# Learned estimates of DFT results for possibly hypothetical materials

Ga<sub>6</sub>Co<sub>2</sub>Sn<sub>2</sub>Se<sub>12</sub>S (Cm)
functional: ML-r²SCAN
estimated minimum direct band gap: 0.90 eV